A fitted model's guesses for materials that may not exist

KNaPbO3 (#15) / ML-r²SCAN / effective mass of electrons: 0.42 m₀
tetragonal cesium strontium chloride / ML-r2SCAN+rVV10 / effective mass of electrons: 0.42 m₀